Ba2S3 (P21/c) by ML-r²SCAN → bulk modulus 37 GPa
Pr3BeCd2P3O3 (P1, no. 1) by ML-HSE (remark: 4f levels left out) → predicted band gap 1.8 eV
SrTi3Zn2Cu8P2(0 1 0) surface (Pmmm, no. 47) by ML-GGA-PBEsol → work function 3.3 eV
InAsO4 (I-4, no. 82) by ML-HSEsol → static dielectric constant 5.2
RuAl(110) on NbN(110) (rock salt structure) by ML-r2SCAN+rVV10 (remark: this method failed a lab check) → work of separation 3.7 J/m²
Ca3FeInO5 (P-1, no. 2) by ML-HSE → predicted band gap 1.9 eV
Zr(0001) on MgF2(101) (rutile structure) by ML-r2SCAN+rVV10 (remark: this method failed a lab check) → work of separation 1.1 J/m²
VIr2O8 (C2/m, no. 12) by ML-r2SCAN+rVV10 → predicted band gap 0.0 eV
non-crystalline Ge30S27Se26As17 by ML-r2SCAN+D3 (remark: a learned potential made the glass) → formation energy -0.1 eV/atom
Hg2CdTe2Se (Cc, no. 9) by ML-HSE → predicted band gap 0.4 eV
amorphous SiO2/HfO2 interface modified by an oxide layer of 50 at.% U and 50 at.% Sc on a cation basis by ML-r²SCAN (remark: a learned potential made the glass; this method failed a lab check; the HfO2 is largely crystalline) → threshold shift -0.15 V
NiAs/AlGaN2(0001) interface by ML-r²SCAN → interface energy 1.5 J/m²